ML-r2SCAN meta-GGA predicts that the potassium hafnium oxide K4Hf5O12 (space group P-3m1) has an effective mass (holes) of 2.1 m_e. ML-r²SCAN+rVV10, averaged at 300 K gives NaIn(BF4)2 (space group Ibca) an avg. mh* of 6 m_e. ML-r²SCAN+U predicts that K3MnO6Te (space group C2) has an effective mass (holes) of 11 m_e. ML-r²SCAN+rVV10 predicts that the barium hafnium selenide Ba3Hf2Se7 (space group Cmmm) has an effective mass (holes) of 1.0 m_e. ML-r²SCAN+rVV10 gives Br6NaRbTe (space group P312) an effective mass (holes) of 11 m_e. ML-r²SCAN+rVV10 gives H6Na2O6Te (space group F222) an effective mass (holes) of 6 m_e. ML-r2SCAN meta-GGA predicts that PbWO3(TeO3) (space group Cm) has an effective mass (holes) of 2.1 m_e. ML-r²SCAN+U gives GaMn2O7Sr2Y (space group P-1) an effective mass (holes) of 5 m_e. ML-r²SCAN+rVV10 predicts that the cadmium beryllium telluride CdBeTe2 (space group P-4m2) has an effective mass (holes) of 0.5 m_e. ML-r2SCAN meta-GGA predicts that O2SScY (space group P4mm) has an effective mass (holes) of 1.3 m_e. ML-r²SCAN+rVV10, averaged at 300 K predicts that AsGeO7Ta (space group P-1) has an avg. mh* of 6 m_e. ML-r²SCAN+rVV10 gives C4H12Cu3N20 (space group P-1) an effective mass (holes) of 8 m_e. ML-r2SCAN meta-GGA gives Ta3Sb(PO4)6 (space group R3) an effective mass (holes) of 13 m_e. ML-r²SCAN+rVV10 gives Cl4I6KLa3 (space group P2/m) an effective mass (holes) of 2.0 m_e. ML-r2SCAN meta-GGA predicts that Ba3MgIrO6 (space group R-3c) has an effective mass (holes) of 3 m_e. ML-r²SCAN+U predicts that CuNiPb2WO7 (space group P4/mmm) has an effective mass (holes) of 1.4 m_e. ML-r2SCAN meta-GGA predicts that the rubidium lanthanum cerium oxide Rb2La2CeO6 (space group P-1) has an effective mass (holes) of 4 m_e. ML-r²SCAN+rVV10 gives ordered Cs0.5Rb1.5TaAgTe4 (space group Fddd) an effective mass (holes) of 1.1 m_e. ML-r²SCAN+rVV10 predicts that C15H14O5Mo (space group P-1) has an effective mass (holes) of 16 m_e. ML-r2SCAN meta-GGA predicts that AgLiPbF6 (space group P-31c) has an effective mass (holes) of 5 m_e. ML-r2SCAN meta-GGA predicts that CuO3S (space group Pnma) has an effective mass (holes) of 4 m_e. ML-r²SCAN+U predicts that the rubidium strontium cobalt fluoride Rb2SrCo3F12 (space group R3) has an effective mass (holes) of 32 m_e. ML-r²SCAN+rVV10 predicts that Cs3Se2TaTe2 (space group Fmm2) has an effective mass (holes) of 1.2 m_e. ML-r2SCAN meta-GGA predicts that (H3O)Rb(HSO4)2 (space group P21/c) has an effective mass (holes) of 32 m_e.